Neither calculated nor measured, every value below is a machine-learned model's estimate of what the named method would find. Some random noise has been added.

For a system consisting of a single Sc atom replacing Ge in the first coordination shell of substitutional Zn on the Si site in SiGe, ordered as zinc blende (the real alloy is random), the ML-HSE06 association energy (energy released on pairing, with all species neutral) is 1.1 eV.
Within the ML-HSE06 approximation, the defect-pair binding energy (all species neutral, positive for attraction) for cuprite Cu2O containing the Ru_Cu substitutional defect and one P atom in place of a host O atom as nearest neighbours takes the value about 1.58 eV.
The ML-r2SCAN functional places the interfacial segregation energy (energy at the preferred interface site, taking the semiconductor interior as zero) for the NiB/Ge(110) heterointerface hosting Si at a site normally held by Ge (remark: an idealized interface) at -0.33 eV.
The value we adopt for the ML-HSE06 pairwise binding energy of one Pt atom in place of a host Ge atom and an extra Ta atom between lattice sites on neighbouring sites in SiGe (remark: all defects neutral) is 1.8 eV.
Here the interstitial-to-cluster binding energy for the vacancy-dopant cluster C4V in Ge after capturing interstitial Hf (remark: all defects neutral) is given by ML-HSE06 as 6.8 eV.
In this work, the neutral binding energy (referenced to the two isolated neutral defects, positive if pairing is favoured) for the 1NN complex of La occupying one Si site with the Zn_Ge substitutional defect in SiGe, ordered as zinc blende (the real alloy is random) at the ML-HSE06 level is 1.8 eV.
For Mn occupying one Ga site paired with H occupying one N site at nearest-neighbour distance in GaN (P63mc), the binding energy (separated minus paired, all defects neutral) expected from ML-HSE06 is 0.11 eV.
The short answer is that the ML-HSE06 overall cluster binding energy (all species neutral, positive when more stable than the fully separated parts) for a vacancy with two B and two N on neighbouring lattice sites in Si (Fd-3m) is 6.6 eV.
With the ML-HSE06 functional, the binding energy (separated minus paired, all defects neutral) for Re at a site normally held by Si next to a vacancy left by a missing Si atom in SiC (F-43m) works out to 1.34 eV.
For substitutional Te on the Si site at the plane of contact between Gd3Si5 and SiGe(110) (remark: an idealized interface), the minimum segregation energy (interface minus semiconductor interior, at the most favourable site) expected from ML-r2SCAN is -3.25 eV.
For the Ti(0001)/rutile-type ZnF2(100) stack with P at 4.1 atoms per nm² between the layers (remark: this method has passed no lab check, and failed one on pairs that react), the relaxed work of adhesion at the ML-r2SCAN+rVV10 level of theory is 2.2 J/m².
For an extra Al atom between lattice sites immediately neighbouring Cr occupying one Si site in SiGe, ordered as zinc blende (the real alloy is random) (remark: all defects neutral), the pairwise binding energy expected from ML-HSE06 is 2.4 eV.
Note on a single As atom replacing Si placed at the TiGe2-on-SiGe(001) interface (remark: an idealized interface): interfacial segregation energy (energy at the preferred interface site, taking the semiconductor interior as zero) with ML-r2SCAN is about -0.7 eV.
As for a pair of adjacent defects in silicon comprising H on the Si sublattice and interstitial Cl, the association energy (energy released on pairing, with all species neutral) with ML-HSE06 comes out at about 3.2 eV.
We report the ML-HSE06 defect binding energy (pair and separate parts all uncharged, positive means bound) for a complex of Sb on the Ge sublattice and Co at an interstitial site at nearest-neighbour separation in Ge (Fd-3m) as 0.6 eV.
The table lists the ML-r2SCAN+rVV10 relaxed work of separation for CuAu(101) on rock salt-type TaN(110) with B impurities at 1.1e15 cm⁻² where the two meet (remark: this method has passed no lab check, and failed one on pairs that react) as 2.7 J/m².
The ML-r2SCAN+rVV10 value of the interfacial work of separation (both surfaces relaxed, impurity retained by the one that binds it more strongly) for an interface holding 6.3e14 N atoms per square centimetre between Ru(0001) and PbO(001) (litharge structure) (remark: this method failed a lab check: a work of adhesion's change between two substrates) is 0.7 J/m².
